Surrogate-model predictions

Within ML-predicted HSE06, the Ta_Al-Cl_i complex in θ-Al2O3 (space group C2/m) is found to have a binding energy (positive if they attract) (Ta_Al(+1) + Cl_i(0) → Ta_Al–Cl_i(+1)) of 1.81 eV.
A complex of a Br atom occupying an O site and substitutional W on the Hf sublattice in monoclinic HfO2 (space group P21/c) was studied in ML-HSE06, where its binding energy (positive if they attract) (between neutral defects) equals 1.37 eV.
Within ML-estimated HSE06, the Sn_C-O_i complex in 4H-SiC (remark: shallow levels aren't counted) is found to have a location of ε(+1/0) above the valence band edge of 1.07 eV.
Within ML-predicted HSE06, Sb on Zr's site next to Sn on Zr's site in m-ZrO2 is found to have a binding energy associated with Sb_Zr(-1) + Sn_Zr(-2) → Sb_Zr–Sn_Zr(-3) of -0.14 eV.
A nearest-neighbor pair of interstitial N and P on the Si site in alpha-quartz SiO2 (space group P3221) was studied in surrogate HSE06, where its neutral binding energy equals 4.55 eV.
A complex of one In atom in place of a host Zr atom and O at an interstitial site at nearest-neighbour separation in HfZrO4 (space group Pc) (an ordered alloy) was studied in surrogate HSE06 (remark: shallow levels aren't counted), where its transition level for -1/-3 relative to the VBM equals 2.41 eV.
Within ML-predicted HSE06, the 1NN complex of substitutional Zr on the Al site with Te at a site normally held by N in wurtzite AlN (space group P63mc) is found to have a binding energy of the 0 complex of 1.57 eV.
A complex of one Y atom in place of a host Ga atom and one As atom in place of a host N atom at nearest-neighbour separation in wurtzite GaN (space group P63mc) was studied in estimated HSE06 (remark: shallow levels aren't counted), where its transition level for +2/+1 relative to the VBM equals 0.12 eV.